To the reader: each result here is what a machine-learned model estimates the named functional would give, not a calculation or measurement. Some random noise has been added.

The estimated r2SCAN value of the best-site segregation energy for a single Pt interstitial placed at the Ni2Ge (Co2Si type)-on-Ge(110) interface (remark: an idealized interface) is -2.12 eV.
Estimated neutral-pair binding energy (positive when the pair is more stable than its separate neutral parts) for the Ta interstitial next to one Bi atom in place of a host N atom in cubic BN (estimated HSE06): 0.61 eV.
[estimated r2SCAN+rVV10] The work of separation for Au(111) on zircon-type YVO4(100) with an amount of B equivalent to 1 ML between them (remark: this method failed a lab check: a work of adhesion's change between two substrates) is 1.4 J/m2.
With exchange and correlation described by estimated r2SCAN, the relaxed film-substrate work of separation for the Bi(0001)-on-V-ended VB2(0001) (aluminium diboride structure) interface carrying 8.9 Cl atoms per square nanometre (remark: not checked against measurements) is about 0.0 J/m2.
Estimated r2SCAN predicts the work of separation for In(101)/Al-ended Ta2AlC(0001) (211 MAX structure) with 2/3 ML of C between film and substrate (remark: not checked against measurements) to be about 0.71 J/m2.
Density functional theory with estimated r2SCAN+rVV10 puts the work of separation (relaxed, with the impurity staying on whichever surface gives the lower energy) for a layer of Ag(111) on a substrate of MoB2(01-12) (rhombohedral MoB2 structure) with 4.6e14 C atoms per square centimetre sandwiched between them (remark: this method has passed no lab check, and failed one on pairs that react) at 1.89 J/m2.
In the estimated HSE06 description of the Sn-on-Si substitution next to Ta on the Ge sublattice in SiGe, ordered as zinc blende (the real alloy is random) (remark: all defects neutral), the defect-defect binding energy is about 1.02 eV.
As for a complex of a single B interstitial and the H-on-O substitution at nearest-neighbour separation in fluorite CeO2, the association energy (energy released on pairing, with all species neutral) with estimated HSE06 comes out at about 2.1 eV.
For the segregation energy (best interface site versus semiconductor bulk, negative values favour pile-up) of the C_Si substitutional defect at the interface between YTe (relaxed from COD 9008769) and Si(111) (remark: an idealized interface), estimated r2SCAN yields about -0.4 eV.
Q: What is the estimated r2SCAN segregation energy (best interface site versus semiconductor bulk, negative values favour pile-up) for Sn occupying one Si site at the interface of YCu2 (relaxed from COD 2310298) on Si(111) (remark: an idealized interface)? A: about -0.4 eV.
Our estimated HSE06 estimate of the binding energy (drop in energy from two distant neutral defects to one neutral pair) for the 1NN complex of interstitial Ni with one Cu atom in an interstitial position in TiO2 (P42/mnm) is -0.4 eV.
Here the interfacial work of separation (both surfaces relaxed, impurity retained by the one that binds it more strongly) for the In(101)/rock salt-type HfC(001) stack with a sheet density of 1.3e15 Al atoms per cm² between the layers (remark: this method has passed no lab check, and failed one on pairs that react) is given by estimated r2SCAN+rVV10 as 1.3 J/m2.
Entry for the Hf_i defect at the interface between Cr and Si(001) (remark: an idealized interface): estimated r2SCAN bulk-to-interface transfer energy (dopant energy at the best interface site minus that in the semiconductor) = -3.4 eV.
The estimated r2SCAN result for the segregation energy per dopant atom of a single Bi atom replacing Si at the plane of contact between amorphous Si0.7Ge0.3O2 and Si(001) (remark: an idealized interface; a learned potential made the glass) is -0.9 eV.
